Calculated results with some random noise added

Within approximate HSE06, Mg at an Al site beside C at an O site in alpha-Al2O3 [R-3c] is found to have a +1/0 level relative to the VBM of 3.53 eV. A La_Hf substitution next to the oxygen vacancy in monoclinic HfO2 was studied in approximate HSE06, where its ε(+2/+1) referenced to the valence band edge equals 0.38 eV. Fe on Ga's site next to N on O's site in beta-Ga2O3 was studied in approximate HSE06 (remark: Fe_Ga–N_O(+2) has rearranged away from the named sites; the host may rearrange around Fe_Ga–N_O(+2)), where its binding energy (positive if they attract) (Fe_Ga(0) + N_O(+2) → Fe_Ga–N_O(+2)) equals -0.12 eV.